Neural-network predictions:

ML-r2SCAN meta-GGA predicts that Co6Ge5 (C2/m, monoclinic) has a widest gap in the phonon density of states of 0 cm^-1. ML-r2SCAN meta-GGA predicts that Ag2Y2TiS6 (P-31m, trigonal) has a widest gap in the phonon density of states of 5 cm^-1. ML-r2SCAN meta-GGA gives Sr2Sc2O5 (Pbca, orthorhombic) a widest gap in the phonon density of states of 21 cm^-1. ML-r2SCAN+rVV10 predicts that InGeAsSe (P3m1) has a widest gap in the phonon density of states of 21 cm^-1. ML-r2SCAN meta-GGA predicts that Cu2Cr3ZrS8 (R-3m) has a widest gap in the phonon density of states of 8 cm^-1. ML-r2SCAN+rVV10 predicts that Sc3Se5 (P-1, triclinic) has a widest gap in the phonon density of states of 4 cm^-1. ML-r2SCAN meta-GGA gives AlGa4FeCo4 (Ibca, orthorhombic) a widest gap in the phonon density of states of 2 cm^-1. ML-r2SCAN+rVV10 predicts that Ga2FeSnTe2WSe4 (C2, monoclinic) has a widest gap in the phonon density of states of 16 cm^-1. ML-r2SCAN+rVV10 predicts that Al2Cd3Te4S2 (P-3m1, trigonal) has a widest gap in the phonon density of states of 106 cm^-1. ML-r2SCAN+rVV10 predicts that ordered AlSb0.5As0.5 (I-42d, tetragonal) has a widest gap in the phonon density of states of 92 cm^-1. ML-r2SCAN+rVV10 gives ordered MgSi3Sn3As8.5P1.5 (P-1, triclinic) a widest gap in the phonon density of states of 66 cm^-1. ML-r2SCAN meta-GGA predicts that Ca5Cd2Ge2As7P (P3m1, trigonal) has a widest gap in the phonon density of states of 22 cm^-1.